Surrogate-model predictions

* cubic YPt3 (111) on top of cubic TbHg (110): ML-r²SCAN+rVV10 work of separation 3.03 J/m²
* AgMg(110) on YF3(001) (β-YF3 structure): ML-r²SCAN+rVV10 (remark: this method failed a lab check: a work of adhesion's change between two substrates) work of separation 0.68 J/m²
* tetragonal FeNi (100) on top of cubic SrO (100): ML-r²SCAN+rVV10 (remark: this method failed a lab check: work of separation) work of separation 1.58 J/m²
* trigonal TiTe2 (0001) on top of orthorhombic CoGe2 (111): ML-r²SCAN+rVV10 work of separation 0.62 J/m²
* fcc Cu (100) on top of cubic PbS (111): ML-r²SCAN+rVV10 (remark: this method failed a lab check: work of separation) work of separation 0.77 J/m²
* face-centered cubic Rh (110) on top of orthorhombic YSi (010): ML-r²SCAN+rVV10 work of separation 4.49 J/m²
* cubic PtAl (110) on top of cubic ScPt (110): ML-r²SCAN+rVV10 work of separation 3.21 J/m²
* face-centered cubic Al (110) on top of orthorhombic LaYO3 (100): ML-r²SCAN+rVV10 (remark: this method failed a lab check: work of separation) work of separation 1.38 J/m²
* In (101) coating on LiYF4 (112) (scheelite type): ML-r²SCAN+rVV10 (remark: this method failed a lab check: a work of adhesion's change between two substrates) work of separation 0.27 J/m²
* Pd (111) coating on Pd2Si (10−11) (Fe2P type): ML-r²SCAN+rVV10 (remark: this method has passed no lab check, and failed one on pairs that react) work of separation 3.29 J/m²
* hexagonal LiPd (10-11) on top of cubic GaP (110): ML-r²SCAN+rVV10 (remark: this method failed a lab check: work of separation) work of separation 1.74 J/m²
* tetragonal Ba2ZnN2 (001) on top of orthorhombic Sr2Nb2O7 (010): ML-r²SCAN+rVV10 work of separation 0.75 J/m²
* cubic TiC (100) on top of CsCl-type VTc (111): ML-r²SCAN+rVV10 work of separation 3.27 J/m²
* Sr (111) coating on Ta3N5 (110) (pseudobrookite type): ML-r²SCAN+rVV10 (remark: this method failed its lab check) work of separation 1.49 J/m²
* rhombohedral Zr3O (10-11) on top of cubic SrPd2 (100): ML-r²SCAN+rVV10 work of separation 2.94 J/m²
* orthorhombic NiSi (001) on top of hexagonal Mg (10-10): ML-r²SCAN+rVV10 work of separation 2.35 J/m²
* C11b TaNi2 (110) on top of tetragonal Dy2O2Te (101): ML-r²SCAN+rVV10 (remark: this method failed a lab check: work of separation) work of separation 1.85 J/m²
* hexagonal Zr5Si3 (10-10) on top of rhombohedral B13C2 (01-12): ML-r²SCAN+rVV10 work of separation 4.55 J/m²
* rhombohedral ZnTiO3 (0001) on top of trigonal CaMg2As2 (0001): ML-r²SCAN+rVV10 work of separation 1.5 J/m²
* cubic TaC (100) on top of cubic RbCl (100): ML-r²SCAN+rVV10 (remark: this method failed a lab check: work of separation) work of separation 0.42 J/m²
* hexagonal Mo2GaC (10-10) on top of half-Heusler HoNiSb (110): ML-r²SCAN+rVV10 (remark: this method failed a lab check: work of separation) work of separation 1.93 J/m²
* tetragonal CuInS2 (101) on top of rhombohedral RbLuO2 (10-14): ML-r²SCAN+rVV10 work of separation 0.59 J/m²
* body-centered cubic Nb (111) on top of InSe (0001) [P63/mmc]: ML-r²SCAN+rVV10 (remark: this method failed a lab check: work of separation) work of separation 2.6 J/m²
* hexagonal LaZn5 (11-21) on top of hexagonal MnSb (10-10): ML-r²SCAN+rVV10 work of separation 1.72 J/m²